Output of a DFT surrogate (not simulated directly)

formula	symmetry	method	h⁺ polaron binding energy [meV]
HgMg2O3	Cc	ML-r2SCAN	239
Al2Ag2SO3	P-1	ML-r2SCAN	141
Cd2Mg6SeS7	P-4m2	ML-r2SCAN	99
CrBiO3	R3c	ML-r²SCAN+rVV10 and r²SCAN	173
Cd4TeSe3	P-43m	ML-r²SCAN+rVV10 and r²SCAN	22.2
Ba2CdMgSe4	I-42m	ML-r²SCAN+rVV10 and r²SCAN	52
ZnAg2SiS4	I-42m	ML-r2SCAN	44
Mo2PbSrO8	I-4	ML-r2SCAN	228